A fitted model's guesses (not calculations).

formula & space group & theory & estimated band gap including spin-orbit coupling [eV] \\
\hline
ordered Hg0.75Mg0.25Se & I-42m, tetragonal & ML-r2SCAN+rVV10 & 0.18 \\